Approximate values from a learned model for real and hypothetical materials (not first-principles results).

At the ML-r2SCAN level, a single Si ↔ Zr site swap in bazirite (ZrBaSi₃O₉) (charge: 0) shows an energy to exchange two nearby atoms of 2.9 eV.
At the ML-r2SCAN+rVV10 level, CuSi₂P₆RuPb₂ in Cc, no. 9 (remark: without LO-TO splitting) shows a top optical phonon of 508 cm⁻¹.
At the ML-r2SCAN+rVV10 with HSE06 band edges level, Ni(001) on a BeAl₂O₄(101) substrate shows an electron barrier of 4.6 eV.
At the ML-r2SCAN+rVV10 level, WSe₂(0001) (P6₃/mmc) on a CsPbCl₃(100) (Pm-3m) substrate (remark: this method failed a lab check) shows a work of separation of 0.3 J/m².
According to ML-r2SCAN+rVV10, AgRhSe2 in P3m1 has an energy of formation of -0.3 eV per atom.
At the ML-r2SCAN+rVV10 level, Al3Sc(111) on Li-ended LiAlO2(101) (γ-LiAlO2 structure) (remark: this method failed a lab check) shows a work of separation of 0.8 J/m².
According to ML-r2SCAN+rVV10, TlI(111) (Cmcm) on a ZnCO₃(10-14) (R-3c) substrate (remark: this method failed a lab check) has a work of separation of 0.4 J/m².
At the ML-r2SCAN+rVV10 level, Au(111) on LiNbO3(11−20) (lithium niobate structure) (remark: this method failed a lab check) shows a work of separation of 0.6 J/m².